Values estimated by a neural network for known or invented materials:

We ran ML-r²SCAN on the a-SiO2/a-HfO2 interface with Tc–Y oxide interlayer (cation ratio 50:50) (remark: a learned potential made the glass; this method failed a lab check; the HfO2 is largely crystalline) and found that its Vt shift is -0.296 V.